Machine-learning estimates, not calculations

Compound & Theory & Remark & Interfacial work of separation [J/m²] \\
\hline
Mn$_2$Au(110)/K$_2$SiF$_6$(111) & ML-r2SCAN+rVV10 & this method failed a lab check: work of separation & 0.18 \\
HoTl(110)/LaCuO$_2$(01$\bar{1}$2) & ML-r2SCAN+rVV10 & this method failed a lab check: work of separation & 1.55 \\
Immm Ti3B4(001) on P213 CoSi(110) & ML-r2SCAN+rVV10 & - & 3.64 \\
CoSn(0001)/Cu(110) & ML-r2SCAN+rVV10 & - & 3.02 \\
BaNb$_4$O$_6$(001)/Nb$_3$Au(100) & ML-r2SCAN+rVV10 & - & 2.06 \\
ScGe$_2$(010)/TmTl(110) & ML-r2SCAN+rVV10 & - & 2.24 \\
Mo(110)/CoAsS(100) & ML-r2SCAN+rVV10 & this method failed a lab check: work of separation & 3.21 \\
ZrSi(010)/NdPt$_2$(110) & ML-r2SCAN+rVV10 & - & 3.31 \\